Machine-learning estimates, not calculations

We ran ML-predicted r2SCAN+rVV10 on a MgAg (111) [Pm-3m]/Ti (0001) [P63/mmc] junction and found that its work of separation (WoS) is 2.9 J m⁻².
When a BaTiO3 (100) [P4mm]/SrZnO2 (001) [Pnma] junction is calculated with ML-predicted r2SCAN+rVV10, the work of separation (WoS) is 1.92 J m⁻².
We ran ML-predicted r2SCAN+rVV10 on a Mo5Si3 (100) [I4/mcm]/Na (100) [Im-3m] junction and found that its work of separation (WoS) is 1.37 J m⁻².
When the B-terminated ReB2 (0001) (rhenium diboride structure)–AgMg (110) interface is calculated with ML-predicted r2SCAN+rVV10 (remark: this method has passed no lab check, and failed one on pairs that react), the interfacial cleavage energy is 1.8 J m⁻².
When Fm-3m VH2(111) on Cmcm ScGe(001) is calculated with ML-predicted r2SCAN+rVV10, the work of separation (WoS) is 1.79 J m⁻².
When a Ta (110) [Im-3m]/CaMg2Sb2 (0001) [P-3m1] junction is calculated with ML-predicted r2SCAN+rVV10 (remark: this method failed a lab check: work of separation), the work of separation (WoS) is 1.62 J m⁻².
When a SrBr2 (001) [P4/n]/Ga2O3 (01-12) [R-3c] junction is calculated with ML-predicted r2SCAN+rVV10, the work of separation (WoS) is 0.68 J m⁻².
We ran ML-predicted r2SCAN+rVV10 on P6/mmm LaGa2(10-12) on Fm-3m TiC(100) and found that its work of separation (WoS) is 2.1 J m⁻².
We ran ML-predicted r2SCAN+rVV10 on C2/m TaSb2(001) on Fm-3m TiC(100) and found that its work of separation (WoS) is 2.42 J m⁻².
We ran ML-predicted r2SCAN+rVV10 on Fd-3m LuRh2(110) on I-4 Cu2ZnSnS4(001) (remark: this method failed a lab check: work of separation) and found that its work of separation (WoS) is 2.56 J m⁻².
When Pm-3m MgAu(100) on Cmcm LaRh(010) is calculated with ML-predicted r2SCAN+rVV10, the work of separation (WoS) is 1.97 J m⁻².
When an AuZn (100) [Pm-3m]/AuSn4 (110) [Ccce] junction is calculated with ML-predicted r2SCAN+rVV10, the work of separation (WoS) is 1.51 J m⁻².
When a MoB2 (10-14) [R-3m]/Ba3Nb2O8 (01-12) [R-3m] junction is calculated with ML-predicted r2SCAN+rVV10 (remark: this method failed a lab check: work of separation), the work of separation (WoS) is 1.21 J m⁻².
We ran ML-predicted r2SCAN+rVV10 on a FeNi3 (110) [Pm-3m]/Al (111) [Fm-3m] junction and found that its work of separation (WoS) is 4.41 J m⁻².
When the LaGaO3 (120) (orthorhombic perovskite structure)–Ag (001) interface is calculated with ML-predicted r2SCAN+rVV10 (remark: this method failed a lab check: a work of adhesion's change between two substrates), the interfacial cleavage energy is 0.81 J m⁻².
When a SrPd5 (11-21) [P6/mmm]/ThIr5 (0001) [P6/mmm] junction is calculated with ML-predicted r2SCAN+rVV10, the work of separation (WoS) is 4.04 J m⁻².
When a HoAs (100) [Fm-3m]/Ba3P4 (110) [Fdd2] junction is calculated with ML-predicted r2SCAN+rVV10 (remark: this method failed a lab check: work of separation), the work of separation (WoS) is 0.64 J m⁻².
We ran ML-predicted r2SCAN+rVV10 on Pm-3m HoTl(110) on Pm-3m AuZn(110) and found that its work of separation (WoS) is 2.22 J m⁻².
We ran ML-predicted r2SCAN+rVV10 on the YB2 (10−11) (aluminium diboride structure)–Au (111) interface (remark: this method has passed no lab check, and failed one on pairs that react) and found that its interfacial cleavage energy is 2.62 J m⁻².
When Pm-3m NdZn(110) on R-3m NaRhO2(10-14) is calculated with ML-predicted r2SCAN+rVV10 (remark: this method failed a lab check: work of separation), the work of separation (WoS) is 2.6 J m⁻².
When a Na2Se (111) [Fm-3m]/BiTaO4 (010) [Pnna] junction is calculated with ML-predicted r2SCAN+rVV10, the work of separation (WoS) is 0.88 J m⁻².
We ran ML-predicted r2SCAN+rVV10 on a Ru (0001) [P63/mmc]/Co2B (110) [I4/mcm] junction and found that its work of separation (WoS) is 4.92 J m⁻².
When a ScSe (100) [Fm-3m]/CuPN2 (101) [I-42d] junction is calculated with ML-predicted r2SCAN+rVV10 (remark: this method failed a lab check: work of separation), the work of separation (WoS) is 2.26 J m⁻².
We ran ML-predicted r2SCAN+rVV10 on a BaZrO3 (100) [Pm-3m]/K2PtCl6 (100) [Fm-3m] junction and found that its work of separation (WoS) is 0.42 J m⁻².